Estimates only: a machine-learned model predicted what each named method would give, and no value below is a calculation or measurement. Some random noise has been added.

The ML-estimated DFT (r2SCAN) interfacial work of separation (both surfaces relaxed, impurity retained by the one that binds it more strongly) for an interface holding a sheet density of 5.8e14 phosphorus atoms per cm² between Al (001) and Ga2O3 (010) (β-gallia structure) (remark: not checked against measurements) is 1.4 J m-2.
Result for interstitial F next to interstitial S in tetragonal SrTiO3 (I4/mcm), ML-estimated hybrid DFT (HSE06) level, binding energy of the complex for neutral defects (energy released on pairing): about 1.24 eV.
The short answer is that the ML-estimated hybrid DFT (HSE06) complex binding energy (neutral pair from neutral constituents, > 0 is attractive) for a vacancy of Se next to interstitial Au in zinc-blende ZnSe (F-43m) is about 4.3 eV.
The ML-estimated DFT (r2SCAN) functional places the segregation energy per dopant atom for one sulfur atom in an interstitial position at the interface that Si (001) forms with V2B3 (remark: an idealized interface) at about -2.6 eV.
The entry for the vacancy-dopant cluster N4V in diamond-cubic Ge (Fd-3m) records the ML-estimated hybrid DFT (HSE06) total association energy (energy released when the vacancy and all dopants come together, all species neutral) as about 7.54 eV.
